Learned estimates of DFT results for known or invented materials (not simulated directly)

ML-r2SCAN with HSE06 band edges run on WC/AlN(10-10) contact (remark: this method failed a lab check) finished: Schottky barrier to the conduction band = 2.7 eV
ML-HSE run on BaAs2 (space group Pc), N atom occupying an As lattice site (remark: further charges may be stable) finished: trap level Et − Ev (0/-) = 0.9 eV